Learned estimates of DFT results (not first-principles results).

1. NiSr2GeSe2O2 in P2/m, #10: ML-DFT-r2SCAN effective mass of electrons 1.12 m_0
2. ordered Al0.75Ga0.25P in P-43m, #215, interstitial aluminum: ML-r2SCAN with HSE06 band edges (remark: further charges may be stable) (+/0) thermodynamic transition level above the valence band edge 2.20 eV
3. Ti2RhNiSi2 in Pmn21, (120) surface: ML-DFT-r2SCAN surface formation energy 2.24 J/m2
4. a-Si0.69Al0.31OxNy (N/(N+O) = 0.11): an ML model of a learned potential mass density ρm 2.47 g/cm^3
5. CdMg3Si4Sb8 in P-1, #2, antimony vacancy: ML-r2SCAN+rVV10 with HSE06 band edges (remark: further charges may be stable) (0/-) thermodynamic transition level above the valence band edge 0.35 eV
6. SrFe2O7B2 in R32, #155, (01-12) slab, from the bulk band edges: ML-DFT-HSE06 ionization potential (IP) 7.85 eV
7. a-Cr38Ge22Se40: ML-r2SCAN+rVV10 (remark: a learned potential made the glass) material density 5.22 g/cm^3
8. SnHf3O8 in P2, #3: ML-DFT-r2SCAN bulk modulus K 193 GPa
9. a-Y0.68B0.32O1.5: ML-r2SCAN+rVV10 (remark: a learned potential made the glass) Young's modulus 102 GPa
10. Sr3SiSn7GeS15 in P1, #1: ML-HSE06 with spin-orbit coupling predicted band gap Eg 1.85 eV
11. P-6m2 MoP(10-10) on P63/mmc LiNbO2(0001): ML-r2SCAN+rVV10 with HSE06 band edges (remark: this method failed a lab check) Schottky barrier Φn 2.18 eV
12. V3NbO10 in P4/n, #85: ML-r2SCAN+U mh* 2.76 m_0
13. La16FeSi8Ir7 in Pnma, #62, (100) slab: ML-DFT-r2SCAN vacuum work function 2.69 eV
14. Li4SiI3Cl3 in I-42m, #121: ML-r2SCAN+rVV10 (remark: without LO-TO splitting) highest optical phonon frequency at Γ 419 cm^-1
15. Rb2LiAlF6 in Fm-3m: ML-DFT-r2SCAN ε∞ (r2SCAN) 2.11
16. amorphous SiO2/HfO2 with an oxide layer of Sr, at 10.9×10¹⁴ cations/cm²: ML-DFT-r2SCAN (remark: a learned potential made the glass; this method failed a lab check; the HfO2 is largely crystalline) threshold voltage shift -1.148 V
17. CaBe2P2 in P-1: ML-r2SCAN and r2SCAN+rVV10 low-frequency dielectric constant 14.2
18. Zr4ScCuO8 in F-43m, #216: ML-DFT-r2SCAN modulus of elasticity in shear 43.4 GPa
19. MgNa2F4 in Pbam, #55, (111) slab: ML-DFT-r2SCAN ionization potential (IP) 7.56 eV
20. CH5FO4PAl in P2_12_12_1, #19: ML-r2SCAN+rVV10 effective mass of electrons 0.64 m_0
21. Mg (elemental magnesium) in P6_3/mmc, #194, Hf as a dilute alloying solute: ML-DFT-r2SCAN enthalpy of solution from the pure element 0.87 eV
22. MoPdCaO6 in Pnn2, #34: ML-DFT-r2SCAN effective mass of electrons 1.83 m_0
23. RhMo3Ta4 in Pmmm, #47: ML-DFT-r2SCAN enthalpy of formation -0.29 eV per atom
24. AlGe3N5 in Pmn2_1, #31: ML-DFT-r2SCAN bulk modulus K 157 GPa